Machine-learning estimates, not calculations

At the ML-HSE06 level, the first-neighbour pair formed by the As_O substitutional defect and the Te_O substitutional defect in bixbyite In2O3 shows an equilibrium binding energy at mid-gap of 1.06 eV.

At the ML-predicted HSE06 level, a nearest-neighbor pair of a Zn_Ga substitution and an In_Ga substitution in zinc-blende GaP shows a fixed-charge binding energy for In_Ga(0) + Zn_Ga(-1) → In_Ga–Zn_Ga(-1) of 0.01 eV.

At the surrogate HSE06 level, F at a site normally held by As immediately neighbouring a single Ag atom replacing Al in zinc-blende AlAs (remark: shallow levels aren't counted) shows a 0/-1 charge-state transition energy above the VBM of 1.57 eV.

At the ML-HSE06 level, the Zr_Al-Cr_i pair in θ-Al2O3 (remark: shallow levels aren't counted) shows a +4/+3 ionization level above the VBM of 0.61 eV.